Estimated by a model fitted to DFT

formula & symmetry & case & theory & result \\
\hline
monoclinic HfO$_2$ & - & Co–Si defect pair (Co$_{\mathrm{i}}$–Si$_{\mathrm{Hf}}$) & ML-predicted HSE06 hybrid DFT & E$_b$ (positive = bound) for Si$_{\mathrm{Hf}}^{-1}$ + Co$_{\mathrm{i}}^{0}$ → (Si$_{\mathrm{Hf}}$-Co$_{\mathrm{i}}$)$^{-1}$ 1.38 eV \\
zincblende Si$_{0.5}$Ge$_{0.5}$ & No. 216 & Sc–Hf defect pair (ScSi–HfGe), ordered alloy phase & surrogate HSE06 hybrid DFT & E$_b$ (positive = bound) for n-type limit, E$_F$ = E$_c$ 0.06 eV \\
C & No. 227 & Bi-vacancy complex (VC–BiC) & ML-HSE06 hybrid DFT & E$_b$ (positive = bound) for Bi$_{\mathrm{C}}^{0}$ + Va$_{\mathrm{C}}^{-1}$ → (Bi$_{\mathrm{C}}$-Va$_{\mathrm{C}}$)$^{-1}$ 11.24 eV \\
corundum (Al$_2$O$_3$) & - & P–Be defect pair (PAl–BeAl) & ML-estimated HSE06 hybrid DFT & E$_b$ (positive = bound) for Be$_{\mathrm{Al}}^{-1}$ + P$_{\mathrm{Al}}^{+2}$ → (Be$_{\mathrm{Al}}$-P$_{\mathrm{Al}}$)$^{+1}$ 1.29 eV \\
wurtzite GaN & No. 186 & F–Sb defect pair (F$_{\mathrm{i}}$–Sb$_{\mathrm{Ga}}$) & surrogate HSE06 hybrid DFT & E$_b$ (positive = bound) for n-type limit, E$_F$ = E$_c$ 1.06 eV \\
4H-SiC & P63mc & Sc on C's site next to interstitial F & estimated HSE06 hybrid DFT & E$_b$ (positive = bound) for p-type limit, E$_F$ = E$_v$ 1.45 eV \\
monoclinic ZrO2 & P21/c & La on Zr's site next to Sb on Zr's site & ML-estimated HSE06 hybrid DFT & E$_b$ (positive = bound) for n-type limit, E$_F$ = E$_c$ -0.02 eV \\
zincblende InP & No. 216 & Na–N defect pair (Na$_{\mathrm{i}}$–N$_{\mathrm{P}}$) & ML-predicted HSE06 hybrid DFT & E$_b$ (positive = bound) for N$_{\mathrm{P}}^{0}$ + Na$_{\mathrm{i}}^{+1}$ → (N$_{\mathrm{P}}$-Na$_{\mathrm{i}}$)$^{+1}$ -0.01 eV \\
zinc-blende GaAs & F-43m & Cl on As's site next to a vacancy of As & estimated HSE06 hybrid DFT & E$_b$ (positive = bound) for neutral defects 1.4 eV \\
β-Ga2O3 & C2/m & interstitial K next to interstitial N & ML-predicted HSE06 hybrid DFT & E$_b$ (positive = bound) for neutral defects 2.23 eV \\
β-Si$_3$N$_4$ & No. 176 & Mg–Ga defect pair (MgSi–GaN) & ML-HSE06 hybrid DFT & E$_b$ (positive = bound) for Ga$_{\mathrm{N}}^{+1}$ + Mg$_{\mathrm{Si}}^{-1}$ → (Ga$_{\mathrm{N}}$-Mg$_{\mathrm{Si}}$)$^{0}$ 3.24 eV \\
low quartz (SiO$_2$) & - & Fe–As defect pair (FeSi–AsSi) & ML-HSE06 hybrid DFT & E$_b$ (positive = bound) for As$_{\mathrm{Si}}^{-1}$ + Fe$_{\mathrm{Si}}^{-1}$ → (As$_{\mathrm{Si}}$-Fe$_{\mathrm{Si}}$)$^{-2}$ -0.56 eV \\
h-BN & P63/mmc & Cd on B's site next to interstitial H & ML-predicted HSE06 hybrid DFT & E$_b$ (positive = bound) for p-type limit, E$_F$ = E$_v$ 1.14 eV \\
2H-MoS$_2$ & No. 194 & Ti–Ti defect pair (TiMo–TiMo) & ML-predicted HSE06 hybrid DFT & E$_b$ (positive = bound) for neutral defects 0.12 eV \\
CuAu-type In$_{0.5}$Ga$_{0.5}$As & - & Zn–Y defect pair (ZnGa–YGa), ordered alloy phase & ML-predicted HSE06 hybrid DFT & E$_b$ (positive = bound) for Y$_{\mathrm{Ga}}^{0}$ + Zn$_{\mathrm{Ga}}^{-1}$ + h⁺ → (Y$_{\mathrm{Ga}}$-Zn$_{\mathrm{Ga}}$)$^{0}$ 0.05 eV \\
diamond-cubic Ge & Fd-3m & vanadium (V, which isn't a vacancy) on Ge's site next to a vacancy of Ge & ML-estimated HSE06 hybrid DFT & E$_b$ (positive = bound) for vanadium$_{\mathrm{Ge}}^{-1}$ + Va$_{\mathrm{Ge}}^{-1}$ → (vanadium$_{\mathrm{Ge}}$-Va$_{\mathrm{Ge}}$)$^{-2}$ 1.54 eV \\
wurtzite ZnO & P63mc & As on O's site next to interstitial F & ML-HSE06 hybrid DFT & E$_b$ (positive = bound) for As$_{\mathrm{O}}^{0}$ + F$_{\mathrm{i}}^{-1}$ → (As$_{\mathrm{O}}$-F$_{\mathrm{i}}$)$^{-1}$ 0.54 eV \\
InGaZnO4 & No. 10 & complex of Nb replacing Ga and B replacing Zn, ordered alloy structure & surrogate HSE06 hybrid DFT & E$_b$ (positive = bound) for p-type limit, E$_F$ = E$_v$ -0.27 eV \\
wurtzite AlN & No. 186 & In–As defect pair (InAl–AsAl) & ML-predicted HSE06 hybrid DFT & E$_b$ (positive = bound) for As$_{\mathrm{Al}}^{-2}$ + In$_{\mathrm{Al}}^{0}$ → (As$_{\mathrm{Al}}$-In$_{\mathrm{Al}}$)$^{-2}$ 0.24 eV \\
Si-I & - & O at an interstitial site neighboring vanadium on a lattice site & ML-estimated HSE06 hybrid DFT & E$_b$ (positive = bound) for n-type limit, E$_F$ = E$_c$ 0.38 eV \\
cubic Sc$_2$O$_3$ & - & N–Cl defect pair (NO–ClO) & ML-HSE06 hybrid DFT & E$_b$ (positive = bound) for Cl$_{\mathrm{O}}^{+1}$ + N$_{\mathrm{O}}^{+4}$ → (Cl$_{\mathrm{O}}$-N$_{\mathrm{O}}$)$^{+5}$ -0.36 eV \\